Estimates, from a fitted model

For each compound: ML-estimated Young's modulus [GPa]; ML-estimated highest optical phonon frequency [cm⁻¹]; ML-estimated formation enthalpy [eV/atom]; ML-estimated bulk modulus [GPa]; ML-estimated modulus of rigidity [GPa]
ZnInAgSe3 = 48.9 240 -0.59 51 17.9
MnBaV2O7 (P-1) = 74 950 -2.63 61 29.7
TiZrSnN = 193 530 -1.20 155 75
RbBr3N2Cl12 = 11.1 950 -0.24 8.9 4.25
FeSBr = 36.3 430 -0.63 21.6 14.2
Co4P (Pm-3m) = 196 400 -0.25 190 70
Ta0.7Nb0.3Ge = 228 300 -0.37 178 87
Al5Pd4Pt = 168 350 -0.94 170 62
Ta2SnC = 222 620 -0.45 205 84
LaV2Se7 = 48.3 320 -1.02 44.1 18.8
Fe6Si7Ni16 = 205 390 -0.42 195 75
TbSi2Rh3 = 251 420 -1.07 183 100
CCeGe2 = 136 590 -0.47 97 54
I20Sb7 = 16.5 170 -0.26 9.8 6.5
NbAl2 (P6222) = 241 410 -0.40 145 97
LiScRu3O8 = 176 730 -1.85 172 67
HoS2Pd2C = 92 1000 -0.85 95 35.5
Nb4Al4HC = 245 990 -0.43 159 98
SrSnN2 = 192 600 -0.57 130 79
Mg3CoI = 59 320 -0.38 41.0 23.1
Pb2YNbO6 = 122 800 -2.48 99 48.3
LaAgGeSe4 = 50 270 -1.02 39.5 19.5
H12C5OGe2 (P21/c) = 10.7 3100 -0.16 7.6 4.28
Er2Mg3Ge3 = 117 270 -0.64 70 49.6